Estimates for ideal, clean interfaces

formula, functional, remark, work of separation W_sep [J/m²]
NbN(100) (Fm-3m) grown on TeO3(10-11) (R-3c), ML-estimated r²SCAN+rVV10, this method failed a lab check: work of separation, 4.9